Machine-learning estimates, not calculations

## zinc-blende InP (F-43m), Ca_In substitution next to substitutional F on the P sublattice
ML-predicted HSE06 results
remark: shallow levels aren't counted
thermodynamic charge transition level (+1/0) from the valence band: 1.19 eV